{"compound": "V₂Bi₄O₁₁", "space_group": "P1̄, triclinic", "system": "Pb dopant on a Bi site", "method": "ML-HSE06 hybrid DFT", "remark": "further charges may be stable", "transition level ε(0/+) measured from the VBM [eV]": 0.83}
{"compound": "ordered In₀.₂Al₀.₈P", "space_group": "Imm2, orthorhombic", "system": "P-on-In antisite defect", "method": "ML-r2SCAN with HSE06 band edges", "remark": "further charges may be stable", "transition level ε(0/+) measured from the VBM [eV]": 1.43}
{"compound": "Cu₃TlS₂", "space_group": "P1, triclinic", "system": "vacancy on the S sublattice", "method": "ML-r2SCAN with HSE06 band edges", "remark": "further charges may be stable", "transition level ε(0/+) measured from the VBM [eV]": 0.46}
{"compound": "RbLiS", "space_group": "F-43m", "system": "interstitial H", "method": "ML-r2SCAN with HSE06 band edges", "remark": "further charges may be stable", "transition level ε(0/+) measured from the VBM [eV]": 2.10}
{"compound": "ordered Ba₀.₂₅Sr₀.₇₅F₂", "space_group": "Pm3̄m, cubic", "system": "Te dopant on a F site", "method": "ML-HSE06 hybrid DFT", "remark": "further charges may be stable", "transition level ε(0/+) measured from the VBM [eV]": 3.78}
{"compound": "ZnCN2", "space_group": "R-3m", "system": "Zn on N's site", "method": "ML-r2SCAN with HSE06 band edges", "remark": "further charges may be stable", "transition level ε(0/+) measured from the VBM [eV]": 2.23}
{"compound": "In₃AgP₂Se₂", "space_group": "P4̄m2, tetragonal", "system": "Se-on-P antisite defect", "method": "ML-DD-RSH-CAM", "remark": "further charges may be stable", "transition level ε(0/+) measured from the VBM [eV]": 1.08}
{"compound": "Mg2TiO4", "space_group": "P4122", "system": "N on O's site", "method": "ML-HSE06 hybrid DFT", "remark": "further charges may be stable", "transition level ε(0/+) measured from the VBM [eV]": 1.80}
{"compound": "stannic selenide", "space_group": "Ibam, orthorhombic", "system": "F dopant on a Se site", "method": "ML-HSE06 hybrid DFT", "remark": "further charges may be stable", "transition level ε(0/+) measured from the VBM [eV]": 1.13}
{"compound": "SnLi₂SSe₂", "space_group": "Cmc2₁, orthorhombic", "system": "Sn-on-Li antisite defect", "method": "ML-HSE06 hybrid DFT", "remark": "further charges may be stable", "transition level ε(0/+) measured from the VBM [eV]": 2.18}
{"compound": "Sr7Zr(BO3)6", "space_group": "R-3", "system": "Be on B's site", "method": "ML-r2SCAN with HSE06 band edges", "remark": "further charges may be stable", "transition level ε(0/+) measured from the VBM [eV]": 0.86}
{"compound": "KSbP₂S₆", "space_group": "P2₁, monoclinic", "system": "S-on-Sb antisite defect", "method": "ML-r2SCAN+rVV10 with HSE06 band edges", "remark": "further charges may be stable", "transition level ε(0/+) measured from the VBM [eV]": 1.03}
{"compound": "C₄H₈CuN₂O₆", "space_group": "P2₁/c, monoclinic", "system": "Cu-on-H antisite defect", "method": "ML-r2SCAN with HSE06 band edges", "remark": "further charges may be stable", "transition level ε(0/+) measured from the VBM [eV]": 1.21}
{"compound": "hafnium(IV) silicate", "space_group": "I4₁/amd, tetragonal", "system": "Nb dopant on a Hf site", "method": "ML-r2SCAN with HSE06 band edges", "remark": "further charges may be stable", "transition level ε(0/+) measured from the VBM [eV]": 3.72}
{"compound": "Al₂MgC₂", "space_group": "Cmce, orthorhombic", "system": "Al self-interstitial", "method": "ML-DD-RSH-CAM", "remark": "further charges may be stable", "transition level ε(0/+) measured from the VBM [eV]": 2.39}
{"compound": "BSbO₄", "space_group": "P2₁/c, monoclinic", "system": "Sc dopant on a Sb site", "method": "ML-r2SCAN with HSE06 band edges", "remark": "further charges may be stable", "transition level ε(0/+) measured from the VBM [eV]": 0.67}
{"compound": "BiTb₂LaC₃O₁₃", "space_group": "P1̄, triclinic", "system": "Cl dopant on an O site", "method": "ML-r2SCAN with HSE06 band edges", "remark": "further charges may be stable; 4f levels left out", "transition level ε(0/+) measured from the VBM [eV]": 3.42}
{"compound": "Mg₂B₂₄N", "space_group": "P4̄n2, tetragonal", "system": "O dopant on a N site", "method": "ML-r2SCAN with HSE06 band edges", "remark": "further charges may be stable", "transition level ε(0/+) measured from the VBM [eV]": 2.54}
{"compound": "Ga₆Al₁₀Te₆As₃P₉", "space_group": "P4̄m2, tetragonal", "system": "P self-interstitial", "method": "ML-HSE06 hybrid DFT", "remark": "further charges may be stable", "transition level ε(0/+) measured from the VBM [eV]": 0.57}
{"compound": "BaZn2O3", "space_group": "Immm", "system": "Al on Zn's site", "method": "ML-r2SCAN with HSE06 band edges", "remark": "further charges may be stable", "transition level ε(0/+) measured from the VBM [eV]": 3.15}
{"compound": "ScY₃O₆", "space_group": "R3̄, rhombohedral", "system": "O self-interstitial", "method": "ML-HSE06 hybrid DFT", "remark": "further charges may be stable", "transition level ε(0/+) measured from the VBM [eV]": 0.75}
{"compound": "Gd₄H₄S₇O", "space_group": "I4mm, tetragonal", "system": "vacancy on the H sublattice", "method": "ML-HSE06 hybrid DFT", "remark": "further charges may be stable", "transition level ε(0/+) measured from the VBM [eV]": 0.72}
{"compound": "strontium dinitrate", "space_group": "Pa3̄, cubic", "system": "S dopant on an O site", "method": "ML-HSE06 hybrid DFT", "remark": "further charges may be stable", "transition level ε(0/+) measured from the VBM [eV]": 1.68}
{"compound": "SrO", "space_group": "Fm-3m", "system": "O vacancy", "method": "ML-HSE06 hybrid DFT", "remark": "further charges may be stable", "transition level ε(0/+) measured from the VBM [eV]": 3.90}
{"compound": "Ga₃CuAs₂Se₂", "space_group": "P4̄m2, tetragonal", "system": "vanadium dopant on a Ga site", "method": "ML-HSE06 hybrid DFT", "remark": "further charges may be stable", "transition level ε(0/+) measured from the VBM [eV]": 0.01}
{"compound": "ordered In₁.₅Al₀.₅O₃", "space_group": "Ia3̄, cubic", "system": "vacancy on the O sublattice", "method": "ML-r2SCAN with HSE06 band edges", "remark": "further charges may be stable", "transition level ε(0/+) measured from the VBM [eV]": 2.70}
{"compound": "TaMgLaSrO₆", "space_group": "Pc, monoclinic", "system": "H dopant on an O site", "method": "ML-DD-RSH-CAM", "remark": "further charges may be stable", "transition level ε(0/+) measured from the VBM [eV]": 5.66}
{"compound": "Cd₅OS₄", "space_group": "I4̄m2, tetragonal", "system": "In dopant on a Cd site", "method": "ML-r2SCAN with HSE06 band edges", "remark": "further charges may be stable", "transition level ε(0/+) measured from the VBM [eV]": 1.71}
{"compound": "InBiSe₃", "space_group": "R3m, rhombohedral", "system": "F dopant on a Se site", "method": "ML-HSE06 hybrid DFT", "remark": "further charges may be stable", "transition level ε(0/+) measured from the VBM [eV]": 1.24}
{"compound": "Ti₃SiF₈", "space_group": "C222, orthorhombic", "system": "Cl dopant on a F site", "method": "ML-r2SCAN with HSE06 band edges", "remark": "further charges may be stable", "transition level ε(0/+) measured from the VBM [eV]": 0.22}
{"compound": "trisodium orthovanadate", "space_group": "Pnma, orthorhombic", "system": "interstitial H atom", "method": "ML-HSE06 hybrid DFT", "remark": "further charges may be stable", "transition level ε(0/+) measured from the VBM [eV]": 3.39}
{"compound": "low-temperature Ru₂Ge₃", "system": "Sb dopant on a Ge site", "method": "ML-r2SCAN with HSE06 band edges", "remark": "further charges may be stable", "transition level ε(0/+) measured from the VBM [eV]": 0.85}